Machine-learning estimates, not calculations

Q: What does ML-predicted HSE06 give for the Sc-Ta pair (ScHf–TaHf) in ferroelectric orthorhombic hafnium dioxide?
A: The binding energy of the complex for neutral defects (energy released on pairing) is 4.22 eV.